# Properties predicted by machine learning for possibly hypothetical materials (not simulated directly)

compound; space group; functional; position of the reflectivity dip [nm]
Y2Rh2In; P4/mbm; ML-r²SCAN; 527
Co2 Hf1 Ir1; Fm-3m; ML-r²SCAN; 527
Au2 Ba2 Y1; P4/mbm; ML-r²SCAN; 497
La1 Ni1 Sc1 Sn2 V1; P4mm; ML-r²SCAN; 494
KRu2Sb2; I4/mmm; ML-r²SCAN; 480
Al1 Ba1 Yb1; C2/m; ML-r²SCAN; 524
Au3 Pt6 Sn1 V2; P4/mmm; ML-r²SCAN; 571
Al1 In1 Yb1; P-62m; ML-r²SCAN; 626
Cd3 In42 Na13 Pt7 Sr7; R-3m; ML-r2SCAN+rVV10; 592
V4Ru2CN; P-3m1; ML-r²SCAN; 578
Ca2 Pd2 Sn1; Fdd2; ML-r²SCAN; 427
B7 In3 Ir1; Cmcm; ML-r²SCAN; 508
Pd1 Pt1 Sb6; C2/m; ML-r²SCAN; 538
Ru5 Sb1 Ta6; Immm; ML-r²SCAN; 606
Sc4Rh2NiAg; R-3m; ML-r²SCAN; 466
In5Pd4Zn4; P-3m1; ML-r²SCAN; 528
Mg4Pd5Ti4; R3m; ML-r²SCAN; 425
Y4FeWO; Cmcm; ML-r²SCAN; 509
Al8 Ca1 Ir2 Rh2; P-43m; ML-r²SCAN; 530
Si1 Ti8; Cm; ML-r²SCAN; 491
In1 Pd2 Yb2; P4/mbm; ML-r²SCAN; 455
Ag1 In2 Mg6; P-62m; ML-r²SCAN; 569
CdSnAs2; I-42d; ML-r2SCAN+rVV10; 491
Ga2 Sb1 Sn1 Zn1; Imm2; ML-r²SCAN; 528
Ga2 Ir1 Ta1; P4/mmm; ML-r²SCAN; 456
Bi1 Cu1 Fe1; P4/nmm; ML-r²SCAN; 512
Cr5 N4; R-3m; ML-r²SCAN; 484
Ag1 Po1 Zr4; P2_1/m; ML-r²SCAN; 479
Au1 Cu3 Sn4 Sr2; P-4m2; ML-r²SCAN; 505
Y2PtSb4; P-4m2; ML-r2SCAN+rVV10; 467
ReRhAl2; P4/mmm; ML-r²SCAN; 514
Bi2 Ru2 Y1; P-6m2; ML-r²SCAN; 482